Predictions of a model fitted to DFT for possibly hypothetical materials (not first-principles results)

## ZrCd in No. 141
ML-r2SCAN results
predicted band gap: 0.00 eV

## Ac(OH)Cl$_2$ in No. 11
ML-r²SCAN+rVV10 results
effective hole mass: 2.17 m_0